## strontium praseodymium oxide (Sr2Pr2O5) [R-3m], O(i) defect
ML-r2SCAN with HSE06 band edges results
remark: further charges may be stable; 4f levels left out
(+1/0) thermodynamic transition level above the valence band edge: 0.56 eV

## silver indium selenide (AgInSe2) [I-42d], Sr(Ag) defect
ML-r2SCAN+rVV10 with HSE06 band edges results
remark: further charges may be stable
(+1/0) thermodynamic transition level above the valence band edge: 0.90 eV

## InAl7N8 [Cm], N on In's site
ML-hybrid DFT (HSE06) results
remark: further charges may be stable
(+1/0) thermodynamic transition level above the valence band edge: 2.28 eV

## KAlSiO4 [Pna21], O vacancy
ML-r2SCAN with HSE06 band edges results
remark: further charges may be stable
(+1/0) thermodynamic transition level above the valence band edge: 2.58 eV

## ordered CaSe0.2S0.8 [C2/m], Ca(i) defect
ML-hybrid DFT (HSE06) results
remark: further charges may be stable
(+1/0) thermodynamic transition level above the valence band edge: 3.24 eV

## Cu2AlBS4 [I-4], Mg(Cu) defect
ML-r2SCAN with HSE06 band edges results
remark: further charges may be stable
(+1/0) thermodynamic transition level above the valence band edge: 2.83 eV

## scandium gallium sulfide (Sc3GaS6) [R3], Ga(S) defect
ML-DD-RSH-CAM results
remark: further charges may be stable
(+1/0) thermodynamic transition level above the valence band edge: 2.37 eV

## BaLa2Sc2Te7 [P42/mnm], Ca on Ba's site
ML-hybrid DFT (HSE06) results
remark: further charges may be stable
(+1/0) thermodynamic transition level above the valence band edge: 0.01 eV

## sodium copper oxide (NaCu3O2) [R-3m], Cu(i) defect
ML-r2SCAN with HSE06 band edges results
remark: further charges may be stable
(+1/0) thermodynamic transition level above the valence band edge: 1.55 eV

## BaCaAg2Te2F2 [P4mm], F vacancy
ML-hybrid DFT (HSE06) results
remark: further charges may be stable
(+1/0) thermodynamic transition level above the valence band edge: 1.50 eV

## Ruddlesden–Popper BaLa2In2O7, Mg(La) defect
ML-hybrid DFT (HSE06) results
remark: further charges may be stable
(+1/0) thermodynamic transition level above the valence band edge: 0.25 eV

## Si2Sn3O10 [Ccc2], interstitial O
ML-r2SCAN with HSE06 band edges results
remark: further charges may be stable
(+1/0) thermodynamic transition level above the valence band edge: 1.18 eV

## Ba5As2O2 [Ima2], La(Ba) defect
ML-hybrid DFT (HSE06) results
remark: further charges may be stable
(+1/0) thermodynamic transition level above the valence band edge: 1.63 eV

## Ba2YSbO6 [Fm-3m], Tm(Ba) defect
ML-DD-RSH-CAM results
remark: further charges may be stable; 4f levels left out
(+1/0) thermodynamic transition level above the valence band edge: 5.63 eV

## strontium aluminum arsenide (Sr3Al2As4) [C2/c], Si(Al) defect
ML-r2SCAN+rVV10 with HSE06 band edges results
remark: further charges may be stable
(+1/0) thermodynamic transition level above the valence band edge: 1.46 eV

## magnesium cadmium tin arsenide (MgCdSn2As4) [I-4], Al(Mg) defect
ML-r2SCAN+rVV10 with HSE06 band edges results
remark: further charges may be stable
(+1/0) thermodynamic transition level above the valence band edge: 0.80 eV